A fitted model's guesses:

Within ML-r²SCAN, orthorhombic ordered Cs0.5Na2.5Sb in Immm, #71 is found to have an average LTC at 300 K excluding isotope scattering, from r2SCAN Boltzmann transport calculations of 0.70 W/(m K).
monoclinic Ca2 Ga2 Se8 Zn3 in P21/c, #14 (temperature: 300) was studied in ML-r²SCAN, where its average LTC at 300 K excluding isotope scattering, from r2SCAN Boltzmann transport calculations equals 0.83 W/(m K).
monoclinic O8 Se2 Sm3 Ti3 in P21/m, #11 (at 300 kelvin) was studied in ML-r2SCAN+U, where its isotopically pure κ_ph equals 3.9 W/(m K).
Within ML-r²SCAN, Li2PdO3 in P42/mmc (temperature: 300) is found to have an average LTC at 300 K excluding isotope scattering, from r2SCAN Boltzmann transport calculations of 13.6 W/(m K).
Within ML-r2SCAN+U, monoclinic sodium triniobate (NaNb3O8) in P21/m, #11 (at 300 kelvin) is found to have an isotopically pure κ_ph of 2.81 W/(m K).
K2Mn4Zn2Co2F19 in Ama2 (at 300 K) was studied in ML-r2SCAN+U, where its isotopically pure κ_ph equals 1.44 W/(m K).
Within ML-r²SCAN, NaLuO2 in R-3m (temperature: 300) is found to have an average LTC at 300 K excluding isotope scattering, from r2SCAN Boltzmann transport calculations of 10.2 W/(m K).
Within ML-r²SCAN, triclinic C11H12N2S in P-1, #2 (at 300 kelvin) is found to have an isotopically pure κ_ph of 1.55 W/(m K).
Within ML-r²SCAN, monoclinic rubidium metaborate (RbBO2) in P21/c, #14 is found to have an average LTC at 300 K excluding isotope scattering, from r2SCAN Boltzmann transport calculations of 0.93 W/(m K).
Mg5CaTe6 in C2/m (at 300 K) was studied in ML-r2SCAN+rVV10, where its isotopically pure κ_ph equals 2.49 W/(m K).
trigonal S8 Th1 Zr3 in P3, #143 (at 300 kelvin) was studied in ML-r²SCAN, where its isotopically pure κ_ph equals 3.00 W/(m K).
tetragonal Al1 Be3 Cu1 O5 in P42/mcm, #132 (at 300 kelvin) was studied in ML-r²SCAN, where its isotopically pure κ_ph equals 42 W/(m K).
Within ML-r²SCAN, rhombohedral Ca6 N2 Te3 in R-3c, #167 (at 300 kelvin) is found to have an isotopically pure κ_ph of 2.41 W/(m K).
Within ML-r2SCAN+U, tetragonal Ba1 Ga2 N4 in P4122, #91 (at 300 kelvin) is found to have an isotopically pure κ_ph of 3.5 W/(m K).
Within ML-r²SCAN, monoclinic Cd2 Mg1 S2 Se1 in Cc, #9 (at 300 kelvin) is found to have an isotopically pure κ_ph of 5.2 W/(m K).
Within ML-r2SCAN+D4, monoclinic Hg5 In2 S8 in C2, #5 (temperature: 300) is found to have an average LTC at 300 K excluding isotope scattering, from r2SCAN Boltzmann transport calculations of 0.47 W/(m K).
Within ML-r²SCAN, GdLu7O12 in I212121 (at 300 K) is found to have an isotopically pure κ_ph of 11.9 W/(m K).
Within ML-r2SCAN+U, hexagonal Ca4 Ir2 O7 S1 in P63mc, #186 (at 300 kelvin) is found to have an isotopically pure κ_ph of 3.01 W/(m K).
Within ML-r²SCAN, triclinic ordered Ba0.75Sr0.25ZrNiO4 in P-1, #2 (at 300 kelvin) is found to have an isotopically pure κ_ph of 2.61 W/(m K).
Within ML-r²SCAN, orthorhombic Ca3 Ga1 Sb3 in Cmce, #64 (at 300 kelvin) is found to have an isotopically pure κ_ph of 1.44 W/(m K).
monoclinic lead(II) selenite (PbSeO3) in P21/c, #14 (at 300 kelvin) was studied in ML-r²SCAN, where its isotopically pure κ_ph equals 0.91 W/(m K).
monoclinic ordered TlGaTe1.5Se0.5 in C2, #5 (at 300 kelvin) was studied in ML-r2SCAN+rVV10, where its isotopically pure κ_ph equals 0.38 W/(m K).
Li8Sb2Te in Immm (at 300 K) was studied in ML-r2SCAN+rVV10, where its isotopically pure κ_ph equals 2.06 W/(m K).
Within ML-r2SCAN+rVV10, monoclinic O3 S1 Sn4 in Pm, #6 (temperature: 300) is found to have an average LTC at 300 K excluding isotope scattering, from r2SCAN Boltzmann transport calculations of 3.17 W/(m K).